Estimates, from a fitted model

For each compound: ML-estimated band gap [eV]; ML-estimated bulk modulus [GPa]; ML-estimated shear modulus G [GPa]; ML-estimated formation enthalpy [eV/atom]; ML-estimated melting point [K]
Ga$_{0.08}$Al$_{1.92}$CdSe$_4$, 3.03, 43, 21.2, -0.97, 1402
I$_6$Rb$_3$Y, 3.79, 10, 5.2, -1.69, 909
CuBiI2O, 1.35, 34, 14.7, -0.67, 832
Cu$_{5.4}$Pt$_{0.6}$PS$_5$Cl, 1.99, 74, 26.0, -0.40, 1097
Al$_{0.57}$In$_{0.43}$P, 2.32, 79, 40.9, -0.56, 1625
rhombohedral NaYb$_{0.7}$Sc$_{0.3}$O$_2$ (R$\bar{3}$m, no. 166), 4.22, 100, 60, -3.09, 2086
VMg$_2$NdSbAs$_3$, 0.49, 67, 34.1, -0.74, 1415
hexagonal ZnMgS$_2$ (P6$_3$mc, no. 186), 4.26, 67, 24.8, -1.37, 1715
NaLa(PS3)2, 3.22, 35, 16.3, -1.17, 1128
Nb2ZnSe6, 0.67, 43, 21.8, -0.83, 1361
P-3m1 Ba2.99Sr0.01S2Se, 3.49, 44, 25.4, -2.40, 2085
BaAl$_{0.2}$In$_{1.8}$Se$_4$, 2.55, 31, 16.5, -1.23, 1291
Zn$_6$S$_5$Br$_2$, 2.90, 42, 21.9, -1.01, 1242
Yb$_{0.08}$Y$_{1.92}$O$_3$, 5.69, 150, 67, -3.96, 2646
RbI$_3$, 1.69, 6.3, 3.91, -0.86, 519
Cs$_2$Ga$_{0.01}$Sn$_{0.97}$I$_{5.99}$, 1.26, 10, 5.00, -1.07, 724
Zn$_2$Se$_{0.2}$Te$_{0.8}$Cl$_2$O$_3$, 4.16, 32, 15.3, -1.43, 930
In$_{15}$Cd$_4$Nb$_2$I$_3$Br$_{21}$, 1.80, 19, 8.8, -0.76, 617
SnSiSe$_3$, 1.87, 23, 13.5, -0.50, 932
tetragonal K$_5$RbTe$_3$ (P4$_2$/mnm, no. 136), 2.47, 14, 6.2, -1.21, 1098
HfTe$_{0.25}$S$_{1.75}$, 1.08, 38, 25.3, -1.67, 1733
SmRbP$_2$S$_7$, 2.91, 22, 12.5, -1.07, 1027
RbDyTeS, 2.76, 38, 22.6, -1.84, 1655
Zr$_2$Gd$_2$Se$_2$O$_5$, 2.42, 120, 60, -3.31, 2193